{"formula": "Mn3Th2O10", "sg": "Ccc2, orthorhombic", "xc": "ML-r2SCAN", "largest spin moment within a sphere [μB]": 2.50}
{"formula": "Al2Co2Cu", "sg": "R32", "xc": "ML-r2SCAN", "largest spin moment within a sphere [μB]": 1.19}
{"formula": "LuMnZnO6", "sg": "P-31c, trigonal", "xc": "ML-r2SCAN+U", "largest spin moment within a sphere [μB]": 2.46}
{"formula": "PdCu4Si5", "sg": "P4/mmm, tetragonal", "xc": "ML-r2SCAN", "largest spin moment within a sphere [μB]": 0.39}
{"formula": "MnCoTa2", "sg": "P4/mmm, tetragonal", "xc": "ML-r2SCAN", "largest spin moment within a sphere [μB]": 1.57}
{"formula": "Cu2La2O5", "sg": "C2/m, monoclinic", "xc": "ML-r2SCAN+U", "largest spin moment within a sphere [μB]": 0.57}
{"formula": "NiCrSrBa", "sg": "P6_3mc, hexagonal", "xc": "ML-r2SCAN", "largest spin moment within a sphere [μB]": 2.97}
{"formula": "MoTaRe4", "sg": "C2/m, monoclinic", "xc": "ML-r2SCAN", "largest spin moment within a sphere [μB]": 0.46}
{"formula": "Ni5Pt6Mn", "sg": "Cmmm, orthorhombic", "xc": "ML-r2SCAN", "largest spin moment within a sphere [μB]": 3.90}
{"formula": "PdCoLa2N", "sg": "P4/mmm, tetragonal", "xc": "ML-r2SCAN", "largest spin moment within a sphere [μB]": 1.26}
{"formula": "Zr3Mn3Al3Fe6C", "sg": "R-3m", "xc": "ML-r2SCAN", "largest spin moment within a sphere [μB]": 2.93}
{"formula": "Bi4CrTi10Ge", "sg": "I422, tetragonal", "xc": "ML-r2SCAN", "largest spin moment within a sphere [μB]": 2.52}
{"formula": "BeNiSiO4", "sg": "Cmcm", "xc": "ML-r2SCAN+U", "largest spin moment within a sphere [μB]": 1.71}
{"formula": "Ca2DyMoO6", "sg": "I4/mmm", "xc": "ML-r2SCAN+U", "remark": "4f moments left out", "largest spin moment within a sphere [μB]": 0.50}
{"formula": "MnGe13Sn17P", "sg": "Pm, monoclinic", "xc": "ML-r2SCAN", "largest spin moment within a sphere [μB]": 3.90}
{"formula": "Ag2CuMg8", "sg": "P-31m, trigonal", "xc": "ML-r2SCAN", "largest spin moment within a sphere [μB]": 0.33}